Estimated by a model fitted to DFT

ML-HSE06 gives Nb on Al's site next to Nb on Al's site in θ-Al2O3 (remark: shallow levels aren't counted) a E_C − ε(+2/+1) of 2.99 eV. estimated HSE06 predicts that the Ba_Si-N_O pair in α-quartz SiO2 (P3221) (remark: shallow levels aren't counted) has a charge transition level (+2/+1) below the conduction band minimum of 6.02 eV.